Estimates, from a fitted model

For each compound: ML-estimated bandgap [eV]; ML-estimated high-frequency dielectric constant
La$_{2}$Zr$_{1.54}$Ce$_{0.46}$O$_{7}$: 3.79, 4.37
Nb$_{2}$Ta$_{2}$SrO$_{11}$: 3.52, 4.61
Cl$_{6}$Se: 2.54, 3.84
As$_{0.94}$GaP$_{0.06}$: 1.46, 10.9
ZnAgAsS3: 2.12, 6.8
AlK$_{0.95}$Li$_{0.05}$Se$_{2}$: 3.46, 4.10
Sr0.75Ba0.25O: 4.82, 3.57
Sr$_{0.95}$Ba$_{0.05}$Cs$_{2}$P$_{2}$: 1.28, 5.8
Tl$_{2}$HgSnSe$_{1.6}$Te$_{2.4}$: 0.63, 12.4
ZnAs$_{2}$H$_{20}$C$_{6}$Cl$_{4}$: 4.80, 2.74
ScCsSe$_{2}$: 2.38, 5.7
CsCd$_{4}$In$_{5}$S$_{9.6}$Se$_{2.4}$: 2.32, 5.4
Rb$_{0.85}$Cs$_{0.15}$I: 5.69, 2.68
Ba$_{0.8}$Zn$_{0.2}$BiS$_{3}$: 1.55, 7.7
Rb$_{2}$Te$_{0.85}$Se$_{0.15}$: 2.66, 3.30
Ag$_{3}$CsK$_{2}$C$_{6}$N$_{6}$: 4.15, 2.53
GeMgS$_{4}$Zn [Ama2, #40]: 3.02, 5.1
CuVKO$_{4}$: 1.76, 3.94
HgCoC$_{4}$O$_{4}$: 3.94, 2.86
GaRbSe$_{2}$: 2.71, 4.47
Ga$_{5}$Cd$_{4}$KTe$_{12}$: 1.58, 7.8
Eu0.001Ga0.67N1.329: 2.96, 5.9
BH$_{4}$: 9.84, 2.20
Gd(NaS)3: 3.37, 4.33
Cs4SiP4Se12: 2.23, 4.72
Zn0.91Mn0.09S [F-43m]: 3.49, 5.3
K$_{8}$Mn$_{6}$H$_{6}$PtS$_{14}$: 2.15, 4.21
In2SiAg2Te6: 1.16, 9.0
La$_{2}$Cd$_{0.96}$Hg$_{0.04}$S$_{4}$: 2.52, 6.3
In$_{0.51}$Al$_{0.49}$P: 2.30, 8.2
Sr$_{2.75}$Ba$_{0.25}$YP$_{3}$O$_{12}$: 7.22, 2.87
PbBiO2Br0.04Cl0.96: 2.54, 5.4